Formula, Space group, Theory, Minimum plasma frequency [eV]
Rh5 Sn1, C2/m, ML-DFT-r2SCAN, 3.60
Ag3 Mg2 Pd3, Pmmm, ML-DFT-r2SCAN, 5.36